Output of a DFT surrogate.

Co3ScB2 (P1) by ML-r²SCAN => states at the Fermi level 0.33 per eV per atom
In2AuRb (Cmcm) by ML-r²SCAN => states at the Fermi level 0.35 per eV per atom
Ca4Zn12InAg4Sn3 (Cmmm) by ML-r²SCAN => states at the Fermi level 0.32 per eV per atom
V6GeAs (Pm-3) by ML-r²SCAN => states at the Fermi level 1.0 per eV per atom
TiTaNb2 (Fm-3m) by ML-r²SCAN => states at the Fermi level 1.5 per eV per atom
Rh8Sn2Mn3La11 (P4/mmm) by ML-r²SCAN => states at the Fermi level 0.52 per eV per atom
Tb4InBi6 (P-6m2) by ML-r2SCAN+rVV10 => states at the Fermi level 0.39 per eV per atom
Y4LaSr14Ba14 (F-43m) by ML-r²SCAN => states at the Fermi level 0.9 per eV per atom
Zn5Cu5Sr2 (Pmmm) by ML-r²SCAN => states at the Fermi level 0.43 per eV per atom
VTlAs4 (Cm) by ML-r²SCAN => states at the Fermi level 0.20 per eV per atom
Mn4Fe4P7Rh12 (P-6) by ML-r²SCAN => states at the Fermi level 0.32 per eV per atom
Ni2NbB (P21/c) by ML-r²SCAN => states at the Fermi level 0.67 per eV per atom
ZnCo2Mg6 (Immm) by ML-r²SCAN => states at the Fermi level 0.40 per eV per atom
InCr5Ca2As2 (P4mm) by ML-r²SCAN => states at the Fermi level 0.36 per eV per atom
Ag2AuAs4 (C2/m) by ML-r²SCAN => states at the Fermi level 0.31 per eV per atom
Pt2NiCu (Pm) by ML-r²SCAN => states at the Fermi level 0.65 per eV per atom